Estimates for ideal, clean interfaces

La3TaO7(100)/NdSF(001) interface
functional: surrogate r2SCAN+rVV10
work of separation: 0.73 J/m^2

Cmcm ZrSi2(010) on P63/mmc Ru(0001)
functional: surrogate r2SCAN+rVV10
work of separation: 5.16 J/m^2

Fm-3m DyH2(111) on Fm-3m Th(111)
functional: surrogate r2SCAN+rVV10
work of separation: 2 J/m^2

Pmn21 WTe2(001) on Fd-3m Ge(110)
functional: surrogate r2SCAN+rVV10
remark: this method failed a lab check: work of separation
work of separation: 0.44 J/m^2

P4/mbm YB4(100) on I4/mcm Ni2B(110)
functional: surrogate r2SCAN+rVV10
work of separation: 3.63 J/m^2

Tm(0001)/Nb2C(201) interface
functional: surrogate r2SCAN+rVV10
work of separation: 3.69 J/m^2

NiSi(001)/PrMg(100) interface
functional: surrogate r2SCAN+rVV10
work of separation: 3.02 J/m^2

Pm-3m SrHg(110) on Pnma CsPbBr3(010)
functional: surrogate r2SCAN+rVV10
remark: this method failed a lab check: work of separation
work of separation: 1.02 J/m^2